Si₀.₄₆Hf₀.₂₃Al₀.₂₁Sc₀.₁O₁.₈₄₅ glass by ML-r²SCAN with HSE06's shift (remark: a learned potential made the glass; this method failed a lab check) → predicted E_Tauc 6.08 eV
S₃₈Te₃₂Ti₃₀ glass by ML-r²SCAN with HSE06's shift (remark: a learned potential made the glass; this method failed a lab check) → predicted E_Tauc 1.28 eV
amorphous Ta68B32 oxide by ML-r²SCAN with HSE06's shift (remark: a learned potential made the glass; this method failed a lab check) → predicted E_Tauc 4.81 eV
Ge₄₄S₂₈Se₅Te₂₃ glass by ML-r²SCAN with HSE06's shift (remark: a learned potential made the glass; this method failed a lab check) → predicted E_Tauc 0.76 eV
Sb₅Se₈₉Ta₆ glass by ML-r²SCAN with HSE06's shift (remark: a learned potential made the glass; this method failed a lab check) → predicted E_Tauc 1.35 eV
Ge₁₂Sb₃₈Se₄₄Si₆ glass by ML-r²SCAN with HSE06's shift (remark: a learned potential made the glass; this method failed a lab check) → predicted E_Tauc 0.76 eV
W₀.₅₁Te₀.₃₁Pb₀.₁₈O₂.₃₃ glass by ML-r²SCAN with HSE06's shift (remark: a learned potential made the glass; this method failed a lab check) → predicted E_Tauc 3.84 eV
amorphous Fe57Ti37Bi6 oxide by ML-r²SCAN with HSE06's shift (remark: a learned potential made the glass; this method failed a lab check) → predicted E_Tauc 3.86 eV
amorphous Ge5P4Te75S16 by ML-r²SCAN with HSE06's shift (remark: a learned potential made the glass; this method failed a lab check) → predicted E_Tauc 0.58 eV
Hf₀.₈₂B₀.₁₈O₁.₉₁ glass by ML-r²SCAN with HSE06's shift (remark: a learned potential made the glass; this method failed a lab check) → predicted E_Tauc 5.56 eV
Lu₁₇S₇₆Te₇ glass by ML-r²SCAN with HSE06's shift (remark: a learned potential made the glass; this method failed a lab check) → predicted E_Tauc 1.76 eV
Si₀.₅₃Sr₀.₂₉Al₀.₁₈O₁.₆₂ glass by ML-r²SCAN with HSE06's shift (remark: a learned potential made the glass; this method failed a lab check) → predicted E_Tauc 6.27 eV